Ni2SnY6 in No. 71 by ML-r2SCAN → lowest principal unscreened plasma frequency 1.4 eV
Mn2FeB2 in Immm by ML-r2SCAN → lowest principal unscreened plasma frequency 3.3 eV
NbRh2Ti3 in No. 123 by ML-r2SCAN → lowest principal unscreened plasma frequency 2.4 eV
C2CoMn3 in No. 162 by ML-r2SCAN → lowest principal unscreened plasma frequency 2.8 eV
La2RhTa in P21/m by ML-r2SCAN → lowest principal unscreened plasma frequency 2.6 eV
LiPrSn in No. 186 by ML-r2SCAN → lowest principal unscreened plasma frequency 1.4 eV
NbRhTiZr in No. 99 by ML-r2SCAN → lowest principal unscreened plasma frequency 3.4 eV
ScPdCuGe2 in I4/m by ML-r2SCAN → lowest principal unscreened plasma frequency 4.3 eV
Al3Ni2Th in No. 191 by ML-r2SCAN → lowest principal unscreened plasma frequency 4.5 eV
Ni7Pd2Y3 in No. 166 by ML-r2SCAN → lowest principal unscreened plasma frequency 2.5 eV
Ir2SiY in No. 143 by ML-r2SCAN → lowest principal unscreened plasma frequency 1.3 eV
AgBa2Ga2Zn in No. 69 by ML-r2SCAN → lowest principal unscreened plasma frequency 1.9 eV